Estimates for ideal, clean interfaces

At the ML-r2SCAN+rVV10 level, Fe(110) (Im-3m) grown on SrIn2P2(0001) (P63/mmc) (remark: this method failed a lab check: work of separation) shows a W_sep of 2.06 J/m2.
At the ML-r2SCAN+rVV10 level, TiAl3(001) (I4/mmm) grown on Hf2Si(211) (I4/mcm) shows a W_sep of 3.42 J/m2.
According to ML-r2SCAN+rVV10, Pm-3m CoAl(111) on P63/mmc V2AlC(0001) has a W_sep of 5.23 J/m2.
At the ML-r2SCAN+rVV10 level, P213 CoSi(100) on Pm-3m VTc(110) shows a W_sep of 4.6 J/m2.
At the ML-r2SCAN+rVV10 level, CuAl2(110) (I4/mcm) grown on Ni(111) (Fm-3m) shows a W_sep of 4.21 J/m2.
At the ML-r2SCAN+rVV10 level, NbTe2(20-1) (C2/m) grown on MoS2(0001) (P63/mmc) (remark: this method failed a lab check: work of separation) shows a W_sep of 0.29 J/m2.
At the ML-r2SCAN+rVV10 level, ScRh3(100) (Pm-3m) grown on CaZrO3(010) (Pnma) (remark: this method failed a lab check: work of separation) shows a W_sep of 2.26 J/m2.
According to ML-r2SCAN+rVV10, ThGe(100) (Fm-3m) grown on MgMoN2(10-12) (P63/mmc) (remark: this method failed a lab check: work of separation) has a W_sep of 2.4 J/m2.
According to ML-r2SCAN+rVV10, Be(10-11) (P63/mmc) grown on Ta(100) (Im-3m) has a W_sep of 3.95 J/m2.
At the ML-r2SCAN+rVV10 level, Bi2Te2Se(0001) (R-3m) grown on BaAgP(0001) (P63/mmc) shows a W_sep of 0.7 J/m2.
At the ML-r2SCAN+rVV10 level, NbB2(0001) (P6/mmm) grown on IrO2(110) (P42/mnm) shows a W_sep of 4.99 J/m2.
According to ML-r2SCAN+rVV10, NbPd3(001) (I4/mmm) grown on ScB2(0001) (P6/mmm) has a W_sep of 5.72 J/m2.